# Approximate values from a learned model for real and hypothetical materials (not first-principles results)

With ML-r²SCAN+rVV10 with HSE06 band edges, we obtain for Fm-3m K2O(111) on R-3c TeO3(11-20) a valence band offset of K2O with respect to TeO3 of 2.42 eV.
With ML-r²SCAN+rVV10 with HSE06 band edges, we obtain for the trigonal SiO2(10-10)/SrCO3(100) heterointerface, coincidence cell 2 a valence band offset of SiO2 with respect to SrCO3 of -1.42 eV.
With ML-r²SCAN+rVV10 with HSE06 band edges, we obtain for the Ba3W2O9(11-20)/HfSiO4(110) heterointerface, coincidence cell 2 a valence band offset of Ba3W2O9 with respect to HfSiO4 of 1.68 eV.
Calculations on Pm-3m SrTiO3(100) on R-3m Sb2Te2Se(0001) with ML-r²SCAN+rVV10 with HSE06 band edges yield a valence band offset of SrTiO3 with respect to Sb2Te2Se of -1.81 eV.
With ML-r²SCAN+rVV10 with HSE06 band edges, we obtain for the Ge2As2Te5(0001)/Ge(110) heterointerface, coincidence cell 3 a valence band offset of Ge2As2Te5 with respect to Ge of -0.25 eV.
Calculations on the KMgF3(110)/BaAu2P4(001) heterointerface with ML-r²SCAN+rVV10 with HSE06 band edges yield a valence band offset of KMgF3 with respect to BaAu2P4 of -5.95 eV.
Calculations on I41/amd ThSiO4(100) on F-43m TaRuSb(110) with ML-r²SCAN+rVV10 with HSE06 band edges yield a valence band offset of ThSiO4 with respect to TaRuSb of -4.15 eV.
Calculations on the HgCdTe2(112) [zincblende (110)]/Si(110) heterointerface with ML-r²SCAN+rVV10 with HSE06 band edges yield a valence band offset of HgCdTe2 with respect to Si of -0.25 eV.
With ML-r²SCAN+rVV10 with HSE06 band edges, we obtain for Ia-3 Sc2O3(100) on P63/mmc MoTe2(0001) a valence band offset of Sc2O3 with respect to MoTe2 of -1.90 eV.
Calculations on the SnSe2(0001)/ScAlN2(010) [wurtzite (10-10)] heterointerface with ML-r²SCAN+rVV10 with HSE06 band edges yield a valence band offset of SnSe2 with respect to ScAlN2 of -0.17 eV.
Calculations on the ZnP2(001)/SrIn2P2(0001) heterointerface with ML-r²SCAN+rVV10 with HSE06 band edges yield a valence band offset of ZnP2 with respect to SrIn2P2 of -0.95 eV.
With ML-r²SCAN+rVV10 with HSE06 band edges, we obtain for the BiO2(11-1)/InGaSb2(100) [zincblende (110)] heterointerface a valence band offset of BiO2 with respect to InGaSb2 of -2.08 eV.
With ML-r²SCAN+rVV10 with HSE06 band edges, we obtain for the BaAgP(10-10)/Cu3TaTe4(100) heterointerface a valence band offset of BaAgP with respect to Cu3TaTe4 of 1.21 eV.
With ML-r²SCAN+rVV10 with HSE06 band edges, we obtain for the ZnWO4(010)/MnF2(100) heterointerface a valence band offset of ZnWO4 with respect to MnF2 of -1.19 eV.
Calculations on Fm-3m ScN(100) on Pca21 HfO2(100) with ML-r²SCAN+rVV10 with HSE06 band edges yield a valence band offset of ScN with respect to HfO2 of 2.57 eV.
Calculations on the KNbO3(010)/PbSe(100) heterointerface with ML-r²SCAN+rVV10 with HSE06 band edges yield a valence band offset of KNbO3 with respect to PbSe of -3.30 eV.
With ML-r²SCAN+rVV10 with HSE06 band edges, we obtain for the InGaSb2(100) [zincblende (110)]/ZnTe(111)B heterointerface, coincidence cell 2 a valence band offset of InGaSb2 with respect to ZnTe of 0.66 eV.
With ML-r²SCAN+rVV10 with HSE06 band edges, we obtain for the Ag2BaSnS4(001)/Cs2SnCl6(110) heterointerface a valence band offset of Ag2BaSnS4 with respect to Cs2SnCl6 of 3.30 eV.
Calculations on Fm-3m LaP(100) on Pbam Pb3O4(100) with ML-r²SCAN+rVV10 with HSE06 band edges yield a valence band offset of LaP with respect to Pb3O4 of 1.54 eV.
With ML-r²SCAN+rVV10 with HSE06 band edges, we obtain for the Ba2ZnN2(110)/Si(110) heterointerface a valence band offset of Ba2ZnN2 with respect to Si of -0.59 eV.
With ML-r²SCAN+rVV10 with HSE06 band edges, we obtain for Fm-3m PbTe(100) on I-42d AgGaS2(101) a valence band offset of PbTe with respect to AgGaS2 of 0.82 eV.
With ML-r²SCAN+rVV10 with HSE06 band edges, we obtain for the cubic C(100)/InP(110) heterointerface a valence band offset of C with respect to InP of 0.09 eV.
With ML-r²SCAN+rVV10 with HSE06 band edges, we obtain for the FeGa3(001)/SrTiO3(100) heterointerface a valence band offset of FeGa3 with respect to SrTiO3 of 2.50 eV.
Calculations on I-42m Cu2CdSnTe4(001) on Cmce Ba2PdF6(100) with ML-r²SCAN+rVV10 with HSE06 band edges yield a valence band offset of Cu2CdSnTe4 with respect to Ba2PdF6 of 2.85 eV.